Estimated by a model fitted to DFT

NiSi2 (Fm-3m), S migration by the vacancy mechanism, fluorite-type, on Si's site, paired with a vacancy of Si | surrogate DFT (r2SCAN) | migration barrier: 1.49 eV
zinc-blende GaAs (F-43m), Ga on As's site next to Hf on Ga's site | surrogate hybrid DFT (HSE06) (remark: shallow levels aren't counted) | acceptor level (-1/0) above Ev: 0.42 eV
monoclinic HfO2 (P21/c), Ni on Hf's site next to P on Hf's site | surrogate hybrid DFT (HSE06) (remark: shallow levels aren't counted) | acceptor level (-1/0) above Ev: 1.53 eV
C (Fd-3m), S on C's site next to interstitial K | estimated hybrid DFT (HSE06) | binding energy of the complex for (S_C-K_i)[+1] formed from S_C[0] + K_i[+1] (isolated defects minus complex): 0.78 eV
4H-silicon carbide, F incorporated on the Si sublattice neighboring interstitial C (F_Si–C_i) | estimated hybrid DFT (HSE06) | binding energy of the complex for Fermi level at the valence band maximum (isolated defects minus complex): 1.11 eV
IGZO (P2/m), Li incorporated on the Zn sublattice neighboring Y incorporated on the Ga sublattice (Li_Zn–Y_Ga), an ordered alloy | ML-predicted hybrid DFT (HSE06) (remark: shallow levels aren't counted) | donor level (0/+1) below Ec: 2.67 eV
α-quartz silica, Cu incorporated on the Si sublattice neighboring Sn incorporated on the Si sublattice (Cu_Si–Sn_Si) | ML-predicted hybrid DFT (HSE06) (remark: shallow levels aren't counted) | acceptor level (-1/0) above Ev: 1.65 eV
hafnon (hafnium silicate), Mg incorporated on the Si sublattice neighboring a Si antisite on the Hf site (Mg_Si–Si_Hf) | ML-predicted hybrid DFT (HSE06) (remark: shallow levels aren't counted) | acceptor level (-1/0) above Ev: 1.73 eV
wurtzite GaN (P63mc), Si on Ga's site next to a vacancy of Ga | surrogate hybrid DFT (HSE06) (remark: shallow levels aren't counted) | double acceptor level (-2/-1) below Ec: 1.32 eV
cubic indium phosphide (F-43m), Li incorporated on the In sublattice neighboring a H interstitial (Li_In–H_i) | ML-hybrid DFT (HSE06) | binding energy of the complex for neutral pair from neutral constituents (isolated defects minus complex): 2.33 eV
β-silicon nitride, O incorporated on the N sublattice neighboring P incorporated on the N sublattice (O_N–P_N) | ML-predicted hybrid DFT (HSE06) (remark: shallow levels aren't counted) | transition level (-3/-1) above Ev: 5.06 eV
α-quartz germania, C incorporated on the O sublattice neighboring N incorporated on the O sublattice (C_O–N_O) | ML-hybrid DFT (HSE06) | binding energy of the complex for (C_O-N_O)[+2] formed from C_O[+2] + N_O[0] (isolated defects minus complex): 2.91 eV